Estimates for ideal, clean interfaces

ML-estimated r2SCAN+rVV10 run on MgAl2C2 (0001)/YSF (0001) junction finished: ideal work of separation (W_sep) = 0.95 J/m2
ML-estimated r2SCAN+rVV10 run on ZrIr3 (100)/NbSe2 (0001) junction finished: ideal work of separation (W_sep) = 2.48 J/m2
ML-estimated r2SCAN+rVV10 run on CoSi (111)/ZrIr3 (111) junction finished: ideal work of separation (W_sep) = 4.26 J/m2
ML-estimated r2SCAN+rVV10 run on I4/mcm W2B(101) on P63/mmc Hf(0001) finished: ideal work of separation (W_sep) = 5.36 J/m2
ML-estimated r2SCAN+rVV10 run on cubic ZrO2 (111)/B6P (01-12) junction finished: ideal work of separation (W_sep) = 1.94 J/m2
ML-estimated r2SCAN+rVV10 run on TiSe2 (0001)/Sr3P4 (100) junction (remark: this method failed a lab check: work of separation) finished: ideal work of separation (W_sep) = 0.81 J/m2
ML-estimated r2SCAN+rVV10 run on Fm-3m Al(111) on Fm-3m Co2MnSi(211) finished: ideal work of separation (W_sep) = 3.36 J/m2
ML-estimated r2SCAN+rVV10 run on TiAl3 (001)/Pt2Si3 (10-10) junction finished: ideal work of separation (W_sep) = 2.97 J/m2
ML-estimated r2SCAN+rVV10 run on Ge (111)/SrY2O4 (101) junction finished: ideal work of separation (W_sep) = 1.33 J/m2
ML-estimated r2SCAN+rVV10 run on PdTe (10-10)/Sb2Te (0001) junction finished: ideal work of separation (W_sep) = 0.39 J/m2
ML-estimated r2SCAN+rVV10 run on I4/mmm Ca4Sb2O(001) on P-3m1 La2O2Se(01-11) finished: ideal work of separation (W_sep) = 0.54 J/m2
ML-estimated r2SCAN+rVV10 run on Pm-3m Ti3AlN(110) on Im-3m V(110) finished: ideal work of separation (W_sep) = 4.36 J/m2
ML-estimated r2SCAN+rVV10 run on Sr2Nb2O7 (010)/SrBi2Ta2O9 (100) junction finished: ideal work of separation (W_sep) = 0.82 J/m2
ML-estimated r2SCAN+rVV10 run on TiSi (001)/ZnCN2 (110) junction (remark: this method failed a lab check: work of separation) finished: ideal work of separation (W_sep) = 1.03 J/m2
ML-estimated r2SCAN+rVV10 run on TaRu (101)/FePt (001) junction finished: ideal work of separation (W_sep) = 5.15 J/m2
ML-estimated r2SCAN+rVV10 run on Ce (001) bonded to Mo-terminated Mo3Si (110) (remark: this method has passed no lab check, and failed one on pairs that react) finished: separation work = 3.86 J/m2
ML-estimated r2SCAN+rVV10 run on Pt2Ge3 (100)/LaYO3 (001) junction (remark: this method failed a lab check: work of separation) finished: ideal work of separation (W_sep) = 1.54 J/m2
ML-estimated r2SCAN+rVV10 run on MnPt (101)/Co2MnSn (111) junction finished: ideal work of separation (W_sep) = 3.73 J/m2
ML-estimated r2SCAN+rVV10 run on SrTiN2 (001)/NaCl (100) junction finished: ideal work of separation (W_sep) = 0.91 J/m2
ML-estimated r2SCAN+rVV10 run on Ga (001)/YPt3 (111) junction finished: ideal work of separation (W_sep) = 2.68 J/m2
ML-estimated r2SCAN+rVV10 run on I4/mmm Ca4Bi2O(001) on P213 RuGe(100) finished: ideal work of separation (W_sep) = 1.82 J/m2
ML-estimated r2SCAN+rVV10 run on Ni3Sn4 (001)/PdAs2 (100) junction finished: ideal work of separation (W_sep) = 1.64 J/m2
ML-estimated r2SCAN+rVV10 run on Na2PtO2 (011)/RbTmS2 (10-14) junction finished: ideal work of separation (W_sep) = 0.6 J/m2
ML-estimated r2SCAN+rVV10 run on tetragonal GeO2 (100)/SrS2 (001) junction finished: ideal work of separation (W_sep) = 0.88 J/m2